Within ML-r²SCAN+rVV10 with HSE06 band edges, a S-on-Sn antisite defect in orthorhombic WSnS$_4$ [Amm2] (remark: further charges may be stable) is found to have a (0/1-) defect level above the top of the valence band of 0.70 eV.

(ZrO$_2$)$_{0.699}$(TiO$_2$)$_{0.226}$(Y$_2$O$_3$)$_{0.075}$ glass was studied in ML-r²SCAN with HSE06's shift (remark: a learned potential made the glass; this method failed a lab check), where its estimated Tauc band gap equals 4.46 eV.

the orthorhombic La$_3$Ho$_3$AgPd$_5$(010) surface [Immm] was studied in ML-DFT (r2SCAN), where its WF equals 3.07 eV.

the tetragonal Ra$_2$SrMn$_2$O$_7$(110) surface [I4/mmm] was studied in ML-DFT (r2SCAN), where its IP equals 4.70 eV.

the ML α-In$_2$Se$_3$ (octahedral In down)/Ag(111) interface was studied in ML-r²SCAN+rVV10, where its unrelaxed separation energy per unit area equals 0.87 J/m2.

Within ML-HSE06 with spin–orbit coupling, the Zn$_{0.0625}$Cd$_{0.9375}$S$_{0.0625}$Se$_{0.9375}$/AlAsSb (43.75% Sb) interface, strained to GaSb (001) (remark: this method failed a lab check) is found to have a CBO (second layer − the first layer) of 0.88 eV.

tetragonal Ba$_2$CaYbBi$_2$ [P$\bar{4}$m2] was studied in ML-r²SCAN+rVV10, where its estimated band-gap energy equals 0.05 eV.

the SrZr$_{0.75}$Sn$_{0.25}$O$_3$/Sr$_{0.5}$Pb$_{0.5}$HfO$_3$ interface, strained to Ca$_{0.5}$Pb$_{0.5}$HfO$_3$ (001) was studied in an ML model of a dielectric-dependent hybrid with spin–orbit coupling (remark: this method failed a lab check), where its CBO (second layer − the first layer) equals -0.81 eV.